About these data: all values are estimated by a machine-learned model of the named method and are neither calculated nor measured. Some random noise has been added.

The estimated HSE06 hybrid DFT value of the E_bind (energy cost of separating the pair) for neutral pair from neutral constituents for the Cd(Si)–Na(Ge) pair in zinc blende SiGe (ordered alloy) is 1.3 eV.
The estimated HSE06 hybrid DFT functional places the capture energy (drop in energy on adding one neutral interstitial to the neutral cluster) for one Ti atom in an interstitial position attached to a dopant-vacancy complex of composition In2V in diamond cubic Si (Fd-3m) at 1.65 eV.
Going by estimated HSE06 hybrid DFT, the pairing energy for neutral defects (> 0 is attractive) for a nearest-neighbor Pd_Si–Zrᵢ pair in zinc-blende SiGe (F-43m, atomically ordered alloy) should be 2.08 eV.
The estimated HSE06 hybrid DFT number for the interstitial trapping energy (energy before capture minus energy after, neutral charge states throughout) of the Cr interstitial added to a dopant-vacancy complex of composition In2V in diamond cubic silicon (Fd3̄m, No. 227) is about 1.69 eV.
Result for a vacant site bordered by one Al and two Te in substitutional positions in diamond cubic Si, estimated HSE06 hybrid DFT level, vacancy-dopant cluster binding energy (amount by which the neutral cluster lies below all its isolated neutral parts): 7.14 eV.
System: a substitutional Y impurity at the Si site complexed with a substitutional Sb impurity at the Si site in zinc-blende SiGe (an ordered alloy); functional: estimated HSE06 hybrid DFT; binding energy (positive if they attract) (between neutral defects): 1.4 eV.
Estimated HSE06 hybrid DFT | an interstitial O atom bound to a complex of one vacancy and four Sn on adjoining lattice sites in diamond-cubic Ge (No. 227) | trapping energy (energy released when the neutral cluster binds one more neutral interstitial) | about 1.4 eV
For a pair made of a Ge monovacancy and an As dopant on a Si site in zincblende SiGe (compositionally ordered alloy), the estimated HSE06 hybrid DFT binding energy E$_{b}$ for neutral defects (energy released on pairing) is 1.5 eV.
